Estimated by a model fitted to DFT

compound	space group	system	functional	remark	result
4H-SiC	-	S replacing a C atom next to interstitial Na	ML-estimated HSE06	shallow levels aren't counted	transition level above valence band (+3/+2) 1.91 eV
wurtzite GaN	-	germanium at a gallium site paired with rhenium in place of one gallium atom	ML-predicted HSE06	-	energy lowering upon pairing, Ge_Ga(+1) + Re_Ga(0) → Ge_Ga–Re_Ga(+1) 0.04 eV
diamond	-	Se on C's site next to interstitial Cl	ML-estimated HSE06	-	neutral-state association energy 1.79 eV
monoclinic HfO2	P21/c	nearest-neighbor pair of calcium replacing a hafnium atom and an Ag_Hf substitution	estimated HSE06	shallow levels aren't counted	thermodynamic charge transition level (-4/-5) from the valence band 2.66 eV
Si	Fd-3m	Pd migration by the interstitial mechanism, diamond-cubic, charge +1	ML-HSE06	-	kinetic barrier to long-range diffusion 0.26 eV
wurtzite AlN	P63mc	interstitial Cr with one C atom in place of a host N atom as its nearest neighbour	ML-HSE06	shallow levels aren't counted	+2/+1 thermodynamic level (from VBM) 1.28 eV
crystalline InGaZnO4, with Ga and Zn ordered in rows	-	first-neighbour pair formed by a single P atom replacing In and Ga occupying one Zn site	ML-predicted HSE06	-	stabilization energy of the pair in Ga_Zn(+1) + P_In(0) → Ga_Zn–P_In(+1) 0.19 eV
bulk hexagonal BN	-	W on B's site next to interstitial Na	ML-predicted HSE06	-	complex binding energy with E_F at mid-gap 0 eV
β-Si3N4	-	nearest-neighbor pair of titanium on the silicon site and selenium substituting for nitrogen	ML-estimated HSE06	-	binding energy (positive if they attract) (Fermi level at the valence band's top) 0.18 eV
zinc-blende GaAs	F-43m	O atom occupying an As site next to Se substituting for As	ML-estimated HSE06	-	binding energy (positive if they attract) (O_As(-1) + Se_As(+1) → O_As–Se_As(0)) 0.71 eV
bulk 2H-MoS2	-	Be_Mo-V_Mo pair	estimated HSE06	-	binding energy of the -1 complex 1.79 eV
BeO	P63mc	N_O with a neighbouring V_O [0], wurtzite	ML-predicted HSE06	-	long-range migration barrier 3.97 eV